Estimates for ideal, clean interfaces

Task: estimate the estimated r²SCAN+rVV10 result for a HoHg(111) [Pm-3m]/NbB2(10-11) [P6/mmm] stack.
Answer: interfacial work of separation 2.62 J/m²

Task: estimate the estimated r²SCAN+rVV10 result for a Ta2C(0001) [P-3m1]/NbSe2(0001) [P6_3/mmc] stack.
Answer: interfacial work of separation 2.69 J/m²

Task: estimate the estimated r²SCAN+rVV10 result for a Nb3Au(110) [Pm-3n]/LiPb(11-20) [R-3m] stack.
Answer: interfacial work of separation 2.39 J/m²

Task: estimate the estimated r²SCAN+rVV10 result for Pnnm NiSb2(010) on P6/mmm YB2(10-10).
Answer: interfacial work of separation 2.32 J/m²

Task: estimate the estimated r²SCAN+rVV10 result for F-43m ZnSe(110) on Cmc21 Ge2ON2(110).
Answer: interfacial work of separation 0.64 J/m²

Q: What does estimated r²SCAN+rVV10 give for a Mo(100) [Im-3m]/TbPO4(110) [I4_1/amd] stack (remark: this method failed a lab check: work of separation)?
A: The interfacial work of separation is 1.55 J/m².

Task: estimate the estimated r²SCAN+rVV10 result for Ag(001) bonded to polar orthorhombic hafnia-structured ZrO2(110) (remark: this method failed a lab check: a work of adhesion's change between two substrates).
Answer: interfacial work of separation 0.92 J/m²

Q: What does estimated r²SCAN+rVV10 give for a Zr2Ni(110) [I4/mcm]/TiRe(100) [Pm-3m] stack?
A: The interfacial work of separation is 5.55 J/m².

Q: What does estimated r²SCAN+rVV10 give for I4/mcm Hf2Ge(211) on Im-3m Nb(100)?
A: The interfacial work of separation is 3.66 J/m².

Q: What does estimated r²SCAN+rVV10 give for Pb(111) bonded to polar orthorhombic hafnia-structured ZrO2(210) (remark: this method failed a lab check: a work of adhesion's change between two substrates)?
A: The interfacial work of separation is 0.6 J/m².

Q: What does estimated r²SCAN+rVV10 give for an YSi(001) [Cmcm]/Mo(110) [Im-3m] stack?
A: The interfacial work of separation is 3.05 J/m².

Q: What does estimated r²SCAN+rVV10 give for Fm-3m PtSn2(110) on I41/amd WB(112)?
A: The interfacial work of separation is 1.98 J/m².

Q: What does estimated r²SCAN+rVV10 give for Fm-3m PrH2(111) on P63/m Nb3S4(10-10)?
A: The interfacial work of separation is 1.66 J/m².

Q: What does estimated r²SCAN+rVV10 give for Pt(001) on Ti-ended TiB2(0001) (aluminium diboride structure) (remark: this method has passed no lab check, and failed one on pairs that react)?
A: The interfacial work of separation is 7.16 J/m².

Task: estimate the estimated r²SCAN+rVV10 result for an Y5Ge3(10-10) [P6_3/mcm]/TaRuSb(110) [F-43m] stack (remark: this method failed a lab check: work of separation).
Answer: interfacial work of separation 2.78 J/m²

Q: What does estimated r²SCAN+rVV10 give for Fm-3m TaN(100) on R-3m Bi2Te2S(0001) (remark: this method failed a lab check: work of separation)?
A: The interfacial work of separation is 0.76 J/m².